Surrogate-model predictions for real and hypothetical materials.

We ran ML-r²SCAN on Ba2MnTiS6 (P-1) and found that its strongest infrared line's intensity is 1785 km/mol.
We ran ML-r²SCAN on Pd2CuGa4 (P4/mmm) and found that its density is 8.37 g/cm³.
We ran ML-r²SCAN on hexagonal PbInSn (P63/mmc) and found that its states at Fermi level is 0.482 per eV per atom.
We ran ML-r²SCAN+rVV10 shifted to the HSE06 gap on orthorhombic Rb2CuS2 (Ibam) and found that its birefringence at long wavelengths is 0.55.
When triclinic Ba10Ag3Ir2Ru5Pt3 (P-1) is calculated with ML-r²SCAN, the density is 7.79 g/cm³.
When tetragonal Zr2NiGa (P-4m2) is calculated with ML-r²SCAN, the Poisson ratio is 0.354.
When hexagonal Ni6Ir (P63/mmc) is calculated with ML-r²SCAN, the unscreened plasma energy of free electrons is 4.91 eV.
We ran ML-r²SCAN on Ca2MgZn4Y3 (P-4m2) and found that its unscreened plasma energy of free electrons is 3.25 eV.
When monoclinic Ac2GaN3 (P21/c) is calculated with ML-r²SCAN+rVV10, the electron density of states mass is 0.50 m_e.
When the interface between Os (0001) and ε-TaN-type TaN (11−20) is calculated with ML-r²SCAN+rVV10 (remark: this method failed a lab check), the work of adhesion (at most twice the metal's surface energy) is 3.06 J/m².
When Ba4N2ICl (R-3m) is calculated with ML-r²SCAN+rVV10, the estimated least direct gap with spin-orbit coupling is 1.25 eV.
We ran ML-r²SCAN on monoclinic La8Pd2Te (C2/m) and found that its reflectance (650 nm) is 64.3 %.
When tetragonal TbCr2Si2 (I4/mmm) is calculated with ML-r²SCAN, the reflectance (550 nm) is 50.7 %.
When orthorhombic Pt2AuGa3 (Imm2) is calculated with ML-r²SCAN, the longitudinal sound speed is 3.89 km/s.
When tetragonal Na2ZnGeS4 (I-4) is calculated with ML-r²SCAN, the electron polaron binding is 51 meV.
When tetragonal Mn2FePo4Ru6 (P4122) is calculated with ML-r²SCAN, the highest plasma frequency is 2.43 eV.